Rough figures, taken from calculations and perturbed at random.

If approximate HSE06 is used for Lu on Hf's site next to interstitial Cu in monoclinic HfO2 (P21/c), the resulting transition level above valence band (0/-2) is about 5.41 eV.
In the approximate r2SCAN with HSE06 band edges description of TiC on InP(001) (remark: this method failed a lab check: a barrier's change between two contacts on one III–V crystal; this method failed a lab check: a barrier's change between two nitrides or other such compounds on Si or Ge), the hole barrier is 1.24 eV.
The entry for the O vacancy complexed with a H interstitial defect in monoclinic ZrO2 (P2_1/c) (remark: the atom fills the vacancy) records the approximate HSE06 metastable transition level below conduction band (+2/+1) as 4.27 eV.
For the hole barrier from the first layer into the second of AlSb/Hg0.1875Zn0.8125Te on AlSb(110), approximate HSE06 with spin–orbit coupling yields about 0.0 eV.
In the case of Ge on C's site next to Ge on C's site in C (Fd-3m), the lowest energy found relative to the nearest pair (charge 0, 2.95 Å apart) from approximate r2SCAN is about -3.06 eV.
Within the approximate r2SCAN with HSE06 band edges approximation, the hole barrier for the Pt2Ge/diamond (001) metal-semiconductor junction (remark: this method failed its lab check) takes the value 0.72 eV.
Note that the approximate r2SCAN migration barrier (in all three dimensions) for Al migration by the vacancy mechanism in Nb (Im-3m, bcc, on Nb's site, paired with a vacancy of Nb) is about 1.12 eV.
The entry for interstitial O at the Ge/Si(001) interface (1.69 × 10¹⁴ atoms per square centimeter) (remark: a nearly equal site gives another shift) records the approximate HSE06 segregation energy (from the interior of Ge) as about -1.65 eV.
With exchange and correlation described by approximate r2SCAN, the lowest energy found relative to the nearest pair (charge +1, 4.31 Å apart) for an Y-on-Zr substitution complexed with the O vacancy in baddeleyite (ZrO2) is 0.40 eV.
System: BiScO3/BaGeO3 on BiScO3(001); functional: approximate dielectric-dependent hybrid with spin–orbit coupling; hole barrier from the first layer into the second: 0.5 eV.
For vacancy-mediated Zn diffusion on the Ni sublattice in Ni, approximate r2SCAN gives the solute-vacancy binding energy (positive if they attract) as about 0.04 eV.
